Machine-learning estimates, not calculations

According to estimated r²SCAN+rVV10, the LiGa (111) [Fd-3m]/ZrO<sub>2</sub> (100) [P4<sub>2</sub>/nmc] interface (remark: this method failed a lab check: work of separation) has a W<sub>sep</sub> of 1.53 J/m².
At the estimated r²SCAN+rVV10 level, the TiRu (111) [Pm-3m]/BiO<sub>2</sub> (100) [C2/c] interface (remark: this method failed a lab check: work of separation) shows a W<sub>sep</sub> of 4.63 J/m².